Machine-learning estimates, not calculations

We ran ML-estimated r2SCAN+rVV10 on the LaPt2(110)/LaRh(010) interface and found that its separation work is 2.5 J/m².

When P4/mmm FeNi(101) on P63/mmc VP(10-10) is calculated with ML-estimated r2SCAN+rVV10, the separation work is 3.5 J/m².

We ran ML-estimated r2SCAN+rVV10 on P63/mmc V2AlC(10-10) on P4/mmm CoPt(001) and found that its separation work is 3.3 J/m².

We ran ML-estimated r2SCAN+rVV10 on Pm-3m TiTc(100) on P21/m HfSe3(001) (remark: this method failed a lab check: work of separation) and found that its separation work is 2.2 J/m².

We ran ML-estimated r2SCAN+rVV10 on the YbHg(110)/HoTl(110) interface and found that its separation work is 2 J/m².

We ran ML-estimated r2SCAN+rVV10 on the LuS(100)/Re(10-10) interface and found that its separation work is 2.5 J/m².

We ran ML-estimated r2SCAN+rVV10 on the CuAu3(111)/Pd2Si(11-21) interface and found that its separation work is 2.5 J/m².

When the Ag2O3(010)/WO3(001) interface is calculated with ML-estimated r2SCAN+rVV10, the separation work is 0.7 J/m².